ML-DFT-r2SCAN gives the (100) surface of Ca3Ga3N5 [P-1] a γ_surf of 1.09 J/m^2. ML-DFT-r2SCAN predicts that the (010) orthorhombic VIO₃ surface [Pna2₁] has a γ_surf of 0.25 J/m^2. ML-DFT-PBEsol predicts that the (113) tetragonal Na₂Mg₂AsP surface [P4mm] has a γ_surf of 0.59 J/m^2. ML-DFT-r2SCAN gives the (001) surface of Al4Ga3AgO11 [P-1] a γ_surf of 0.81 J/m^2. ML-DFT-r2SCAN predicts that the (43̄1̄1) surface of rhombohedral Ta₅Th₃Ge₆ (tantalum thorium germanide) [R3] has a γ_surf of 1.75 J/m^2. ML-DFT-r2SCAN gives the (201) tetragonal intermetallic VOsIrZn surface [P4/nmm] a γ_surf of 2.77 J/m^2. ML-DFT-r2SCAN gives the (101) surface of TcAg2Zn [P4/nmm] a γ_surf of 1.44 J/m^2. ML-r2SCAN+rVV10 predicts that the (101) orthorhombic PbONH surface [Pnma] has a γ_surf of 0.38 J/m^2. ML-r2SCAN+rVV10 gives the (102) surface of monoclinic KRbPtCl₆ (potassium rubidium platinum chloride) [P2₁] a γ_surf of 0.19 J/m^2. ML-DFT-r2SCAN gives the (101̄1) rhombohedral intermetallic In₄Mn surface [R3̄m] a γ_surf of 0.57 J/m^2. ML-DFT-r2SCAN predicts that the (301) surface of La3Sn2 [P4/mbm] has a γ_surf of 0.89 J/m^2. ML-DFT-r2SCAN predicts that the (114) tetragonal Li₂CuOSe₄ surface [I4̄] has a γ_surf of 0.26 J/m^2.